Learned estimates of DFT results for materials that may not exist:

## Er3GaSe2 (space group Immm, #71)
ML-hybrid DFT (HSE06) results
remark: 4f levels left out
estimated band gap E_g: 0.0 eV

## MgMnSbN (space group Cc)
ML-G0W0 with spin-orbit coupling results
estimated band gap E_g: 0.7 eV